A fitted model's guesses for materials that may not exist.

[ML-r2SCAN meta-GGA] LaBiTc₂O₁₀ [No. 7]: valence-band hole effective mass = 7.9 mₑ